Machine-learning estimates, not calculations

Within ML-estimated r2SCAN+rVV10, TiTe2(0001)/AgScO2(0001) (remark: this method failed a lab check: work of separation) is found to have an interfacial work of separation of 1.02 J/m2.
Within ML-estimated r2SCAN+rVV10, Fm-3m Al(110) on F-43m CdSe(110) (remark: this method failed a lab check: work of separation) is found to have an interfacial work of separation of 0.72 J/m2.